Surrogate-model predictions:

Compound, Space group, System, Method, Remark, Result
ZnCd2Te3, Cc, -, ML-GW (G0W0@HSE06), -, predicted band gap Eg 2.1 eV
I4/mmm Ba2ZrO4(001) on F-43m ZnSe(110), -, -, ML-r²SCAN+rVV10 with HSE06 band edges, -, hole barrier from the film into the substrate -0.9 eV
Li2AcAlO4, I-42m, -, ML-r2SCAN, -, formation energy from the elements -3.0 eV per atom
Pm-3n Nb3Pt(100) on Fm-3m NaCl(100), -, -, ML-r²SCAN+rVV10 with HSE06 band edges, this method failed a lab check, n-type Schottky barrier 1.9 eV
glassy Zr0.62Mo0.2Hf0.1Ir0.08, -, -, ML-r2SCAN, a learned potential made the glass, volumetric mass density 8.7 g cm⁻³
CuSc2InS4, Pmma, (010) facet, ML-r2SCAN, -, ionisation energy 4.9 eV
Amm2 BaTiO3(100) on P-43n Ag3PO4(100), -, -, ML-r²SCAN+rVV10 with HSE06 band edges, -, hole barrier from the film into the substrate -0.6 eV
TlCo3O6, Cmcm, -, ML-HSE06, -, electronic dielectric constant 6.2
Nb2NiO6, P-1, -, ML-PBEsol+U, -, static relative permittivity 20
NaScB3, R-3m, (0001) surface, ML-r²SCAN+rVV10, -, E_vac − EF 3.6 eV
Zn7Ta2O12, Cmc21, -, ML-r2SCAN, -, electron effective mass 0.4 m_0
germanium ditelluride, I4/mcm, -, ML-HSE06, -, predicted band gap Eg 0.0 eV
Zr5Mn3N, P63/mcm, "Mn–Zr antisite pair, charge: 0", ML-r2SCAN, -, formation energy of a pair of neighbouring anti-site defects 1.3 eV
interface between Sn (100) and CaWO4 (112) (scheelite type), -, -, ML-r²SCAN+rVV10, this method failed a lab check, reversible work per unit area to separate the interface into two free surfaces 0.4 J/m^2
BaIn4O7, Cmcm, "point defect Mg_In, at the chemical potential limit most favorable to the defect", ML-r²SCAN with HSE06 band edges, further charges may be stable, formation energy with the Fermi level at midgap 1.2 eV
Nb-doped Ti at 650 K, -, -, ML-r2SCAN, -, ΔG_seg (bulk → GB) -0.3 eV
Sc3Ti3Si2B, P-62m, -, ML-r2SCAN, -, shear modulus G 75 GPa
SrLaAg2, Amm2, (001) facet, ML-r2SCAN, -, E_vac − EF 2.5 eV
Sr4BiPO, I4mm, -, ML-r²SCAN+rVV10, -, shear modulus G 30 GPa
Pd4GeP, Pnma, "P and Pd on each other's sites, charge: 0", ML-r2SCAN, -, formation energy of a pair of neighbouring anti-site defects 2.5 eV
P6222 NbSi2(10-10) on Fm-3m MgSe(100), -, -, ML-r²SCAN+rVV10 with HSE06 band edges, this method failed a lab check, n-type Schottky barrier 0.6 eV
Sc5ThN5, C2/m, -, ML-r2SCAN, -, bulk modulus B 171 GPa
Na4Pt6Ga7, P21, -, ML-r2SCAN, -, plasma energy 2.8 eV
rock-salt KH (110)/cubic ZnSe2 (110) interface, -, -, ML-r²SCAN+rVV10, this method failed a lab check, work per unit area to separate the interface into two free surfaces 1.0 J/m^2
Rb2Gd6Hg3O13, Fd-3m, -, ML-r²SCAN+rVV10, -, formation energy from the elements -2.6 eV per atom
Nb3Ir3Pt2, P42/n, -, ML-r2SCAN, -, plasma energy 3.6 eV
Zr-doped Al at 900 K, -, -, ML-r2SCAN, -, ΔG_seg (bulk → GB) -0.4 eV
Mn3Sn2Ge, P6/mmm, (10-10) surface, ML-r2SCAN, -, E_vac − EF 4.3 eV
Sr0.5Pb0.5Ti0.75Ge0.25O3/La0.5Y0.5Al0.75Sc0.25O3 on KTaO3(001), -, -, an ML model of a dielectric-dependent hybrid+SOC, this method failed a lab check, hole barrier from the first layer into the second layer 1.0 eV
cadmium germanium arsenide, I-42d, "point defect Zn_Cd, at the chemical potential limit most favorable to the defect", ML-r²SCAN+rVV10 with HSE06 band edges, further charges may be stable, formation energy with the Fermi level at midgap 0.1 eV
Y3Sb, Pm-3m, -, ML-PBEsol, -, formation energy from the elements -0.6 eV per atom
cubic TiRu (111)/defect chalcopyrite ZnAl2Se4 (100), -, -, ML-r²SCAN+rVV10 with HSE06 band edges, this method failed a lab check, n-type Schottky barrier 1.6 eV